Estimates only: a machine-learned model predicted what each named method would give, and no value below is a calculation or measurement. Some random noise has been added.

For the N_i defect at the junction of Sr and SiGe (001) (remark: an idealized interface), the surrogate r2SCAN segregation energy (minimum dopant energy over interface sites minus its energy within the semiconductor) is about -2.9 eV.
For the Ta (110)-on-Ta₂O₅ (100) interface carrying 1.1e15 atoms/cm² of Mg (remark: not checked against measurements), surrogate r2SCAN gives the relaxed adhesion energy (work per area to split the interface, minimized over which surface keeps the impurity) as about 2.1 J m-2.
In surrogate HSE06, the binding energy Eb (positive = bound) for neutral defects associated with Bi on Si's site next to Hf on Si's site in diamond cubic Si (Fd-3m) is 1.6 eV.
For the interface between Cu (001) and V-ended V₂AlC (0001) containing 0.19 ML of N (remark: not checked against measurements), the surrogate r2SCAN relaxed adhesion energy (work per area to split the interface, minimized over which surface keeps the impurity) is 3.3 J m-2.
For Al occupying one Si site at the junction of VGe₂ and Si (001) (remark: an idealized interface), surrogate r2SCAN gives the interface segregation energy (lowest-energy interface site minus semiconductor bulk site) as -1.9 eV.
If surrogate HSE06 is used for a complex of an interstitial niobium atom and an interstitial sulfur atom (Nbᵢ–Sᵢ) in Ge, the resulting binding energy (positive if they attract) (between neutral defects) is about 1.1 eV.
As for Sn (100) deposited over Cl at a dose of 1.1e15 cm^-2 on SnO₂ (101) (remark: not checked against measurements), the relaxed work of separation with surrogate r2SCAN comes out at 0.51 J m-2.
Note that the surrogate r2SCAN interfacial work of separation (both surfaces relaxed, impurity retained by the one that binds it more strongly) for the In (101)-on-ScPO₄ (100) interface carrying Mn at a dose of 1.2e15 cm^-2 (remark: not checked against measurements) is about 0.2 J m-2.
Using surrogate r2SCAN, we find that the energy of segregation (dopant at the optimal interface site minus dopant in the semiconductor) for Mg substituting for Ge at the Zr₃Au (relaxed from COD 1510331)/Ge (001) interface (remark: an idealized interface) is -2.4 eV.
For a system consisting of the Pt interstitial at the Tm/SiGe (110) interface (remark: an idealized interface), the surrogate r2SCAN segregation energy (negative when the best interface site is more stable than a site inside the semiconductor) is -2.85 eV.
The surrogate HSE06 complex binding energy for neutral pair from neutral constituents (positive = bound) for a complex of an interstitial Cu atom and a substitutional N dopant (Cu_i–N_Ge) in diamond-cubic germanium (Fd-3m) is about 1.4 eV.
The short answer is that the surrogate HSE06 binding energy (positive if they attract) (between neutral defects) for Nb at an interstitial site complexed with Mn on a lattice site in diamond-cubic germanium is about 2.6 eV.
For a system consisting of Mo on Ge (110) with the Fe interstitial at the interface (remark: an idealized interface), the surrogate r2SCAN minimum segregation energy (interface minus semiconductor interior, at the most favourable site) is about -3.17 eV.
Within surrogate r2SCAN+rVV10, the work of separation after relaxation for an interface holding 2.1 atoms of F per square nanometre between Co (0001) and ThO₂ (111) (remark: this method failed a lab check: a work of adhesion's change between two substrates) comes to 1.05 J m-2.
The surrogate HSE06 value of the total binding energy (neutral cluster relative to all its separate neutral parts, positive if bound) for the Sn2BiV cluster in germanium (Ge) is 2.75 eV.
For the binding energy E_b for neutral defects (positive = bound) for the Al interstitial next to the Mn interstitial (Alᵢ–Mnᵢ) in ZnSe (zinc monoselenide), the surrogate HSE06 value is 1.7 eV.
According to surrogate r2SCAN+rVV10, the relaxed film-substrate work of separation for the Al (111)/TaB (111) interface after the addition of Cr at 9.2 atoms per nm² (remark: this method has passed no lab check, and failed one on pairs that react) equals 4.1 J m-2.
The surrogate r2SCAN functional places the relaxed separation work for Rh (001) on PtCoO₂ (011̄2) with 12.7 atoms of Mn per square nanometre where the two meet (remark: not checked against measurements) at about 3.6 J m-2.
